In₀.₀₆₂₅Al₀.₃₇₅Ga₀.₅₆₂₅As–Al₀.₈₇₅Ga₀.₁₂₅As₀.₈₁₂₅P₀.₁₈₇₅ heterointerface on GaAs(001) by ML-HSE06 + SOC (remark: this method failed a lab check) → valence band offset (In₀.₀₆₂₅Al₀.₃₇₅Ga₀.₅₆₂₅As relative to Al₀.₈₇₅Ga₀.₁₂₅As₀.₈₁₂₅P₀.₁₈₇₅) 0.40 eV
C₁₅H₁₁NS in Cmc2₁ by ML-HSE06 → estimated VBM–CBM gap 3.37 eV
amorphous MgO–SrO–Ta₂O₅ (68.8 mol% MgO, 27.1 mol% SrO, 4.2 mol% Ta₂O₅) by ML-HSE06 (remark: a learned potential made the glass) → estimated band gap including tail states 4.47 eV
KY₂AsS₂ in P3̄m1 by ML-r2SCAN → ΔH_f -2.03 eV atom⁻¹